Compound & Space group & Theory & dip position in the reflection spectrum [nm] \\
\hline
Pt$_2$Cu$_3$ & I4/mmm & ML-r2SCAN meta-GGA & 510 \\
Ba$_{16}$Zn$_2$Pd$_3$Rh$_4$ & P3m1 & ML-r2SCAN meta-GGA & 489 \\
Sc5RuCu4 & P4/mmm & ML-r2SCAN meta-GGA & 440 \\
LiCo$_2$Ni$_5$ & Fmm2 & ML-r2SCAN meta-GGA & 533 \\
Sr$_2$Ga$_4$AuMn$_3$ & P$\bar{4}$m2 & ML-r2SCAN+rVV10 & 481 \\
GdCo3ZnB (gadolinium cobalt zinc boride) & No. 191 & ML-r2SCAN meta-GGA & 505 \\
Y$_2$AuBi$_3$ & Pmm2 & ML-r2SCAN+rVV10 & 515 \\
Zn$_8$Si$_{10}$Ni$_3$Mo$_6$Au$_{18}$ & P3m1 & ML-r2SCAN meta-GGA & 529 \\
BaCa$_4$Mg$_5$ & P4/mmm & ML-r2SCAN meta-GGA & 631 \\
Ca$_3$Tc$_8$Sn & R3m & ML-r2SCAN meta-GGA & 463 \\
ZrPd$_6$Co$_2$ & P4$_2$/mnm & ML-r2SCAN meta-GGA & 521 \\
Sr$_2$GaSi$_3$ & Pmm2 & ML-r2SCAN meta-GGA & 591 \\
HfTiPd$_4$Ga$_2$ & P$\bar{6}$m2 & ML-r2SCAN meta-GGA & 644 \\
Sc$_3$Zr$_2$VN$_6$ & C2/m & ML-r2SCAN meta-GGA & 455 \\
Li$_2$Ga$_2$Si$_2$Sb$_7$C & Amm2 & ML-r2SCAN meta-GGA & 557 \\
Hf$_4$Zr$_7$Ir$_{36}$N & P4/mmm & ML-r2SCAN meta-GGA & 568 \\